Surrogate-model predictions

cubic Ir(100) on a trigonal Er2O2Se(01-11) substrate by estimated r²SCAN+rVV10 (remark: this method failed a lab check: work of separation) → work of separation 1.8 J/m²
P4/mmm TiAlN2(001) [rock salt (100)] on Pnma LaYO3(001) by estimated r²SCAN+rVV10 (remark: this method failed a lab check: work of separation) → work of separation 2 J/m²